Estimates, from a fitted model

It is well established that the ML-estimated rigidity modulus of La<sub>0.94</sub>Bi<sub>0.06</sub>Co<sub>1.91</sub>P<sub>2</sub> is 66 GPa.
Properties of MoBiNb
ML-estimated rigidity modulus: 45 GPa